Estimated by a model fitted to DFT

monoclinic HfO2, nearest-neighbor pair of a sodium atom at an interstitial site and a copper atom at an interstitial site | ML-HSE06 | binding energy (positive if they attract) (Cu_i(+3) + Na_i(+1) → Cu_i–Na_i(+4)) -0.42 eV